README: all listed values are machine-learned estimates of what the stated method would give and should not be cited as calculations or measurements. Some random noise has been added.

Estimated r2SCAN meta-GGA predicts the interfacial segregation energy for a substitutional phosphorus atom at the interface of Ge(111) with an overlayer of Zr3Si2 (remark: an idealized interface) to be -2.10 eV.
Method: estimated r2SCAN meta-GGA; property: segregation energy (negative when the best interface site is more stable than a site inside the semiconductor); structure: the a-HfSiO4/Si(001) heterointerface hosting magnesium at a site normally held by Si (remark: an idealized interface; a learned potential made the glass); value: about -0.8 eV.
For interstitial nitrogen placed at the IrGa (relaxed from COD 1523837)-on-Si(110) interface (remark: an idealized interface), estimated r2SCAN meta-GGA gives the interface segregation energy as -1.82 eV.
When a single zinc atom replacing Si located at the Si(111)/Yb boundary (remark: an idealized interface) is treated with estimated r2SCAN meta-GGA, the interface segregation energy (lowest-energy interface site minus semiconductor bulk site) is -1.4 eV.
The estimated r2SCAN meta-GGA segregation energy (final minus initial energy as the dopant leaves the semiconductor interior for the best interface site) for the Ti_i defect placed at the a-HfO1.22N0.52-on-SiGe(001) interface (remark: an idealized interface; a learned potential made the glass) is about -2.54 eV.
The estimated r2SCAN meta-GGA bulk-to-interface transfer energy (dopant energy at the best interface site minus that in the semiconductor) for phosphorus substituting for Si at the boundary between Si(110) and a film of Ca5Ge3 (remark: an idealized interface) is -1.0 eV.
The estimated r2SCAN meta-GGA data give the dopant segregation energy for the Al_i defect at the buried interface of ScNi5-covered SiGe(110) (remark: an idealized interface) as -2.8 eV.
We consider a substitutional indium atom sitting between the Y3Ge5 film and the Si(111) surface (remark: an idealized interface), for which the estimated r2SCAN meta-GGA energy of segregation (dopant at the optimal interface site minus dopant in the semiconductor) is -1.1 eV.
The estimated r2SCAN meta-GGA number for the best-site segregation energy of an interface between a-Y2O3 and SiGe(001) containing the Al_i defect (remark: an idealized interface; a learned potential made the glass) is -3.4 eV.
Next is the manganese interstitial at the SiGe(001) face beneath a layer of a-Ti0.6Zn0.4O1.6 (remark: an idealized interface; a learned potential made the glass), where estimated r2SCAN meta-GGA puts the segregation energy (energy change on moving the dopant from inside the semiconductor to its most stable interface site) at about -0.8 eV.
When phosphorus at a site normally held by Si where YGe meets SiGe(001) (remark: an idealized interface) is treated with estimated r2SCAN meta-GGA, the segregation energy (minimum dopant energy over interface sites minus its energy within the semiconductor) is -1.9 eV.
At the estimated r2SCAN meta-GGA level, the dopant segregation energy (positive if the dopant prefers the semiconductor interior to every interface site) for the Ni2Ga3/Si(110) heterointerface hosting an extra molybdenum atom between lattice sites (remark: an idealized interface) is -1.59 eV.
If you need the interfacial segregation energy (energy at the preferred interface site, taking the semiconductor interior as zero) for the hafnium interstitial at the boundary between SiGe(001) and a film of Li (remark: an idealized interface), estimated r2SCAN meta-GGA gives -1.9 eV.
The best-site segregation energy that estimated r2SCAN meta-GGA assigns to the boron-on-Si substitution at the Si(001) face beneath a layer of WC (remark: an idealized interface) is about -1.17 eV.
